Predictions of a model fitted to DFT for materials that may not exist (not simulated directly).

When Al2Si2Se7 in C2/m, No. 12 is calculated with ML-DD-r²SCANH with spin-orbit coupling, the energy by which the lowest direct gap exceeds the band gap with the DD-r2SCANH functional is 0.090 eV. When ZnBi4O9 in P2/c, No. 13 is calculated with ML-DD-r²SCANH with spin-orbit coupling, the energy by which the lowest direct gap exceeds the band gap with the DD-r2SCANH functional is 0.066 eV. When LuAlGe2O2 in R-3m is calculated with ML-DD-r²SCANH, the energy by which the lowest direct gap exceeds the band gap with the DD-r2SCANH functional is 0.425 eV. We ran ML-DD-r²SCANH with spin-orbit coupling on GaCu2BSe4 in P1, No. 1 and found that its energy by which the lowest direct gap exceeds the band gap with the DD-r2SCANH functional is 0.004 eV.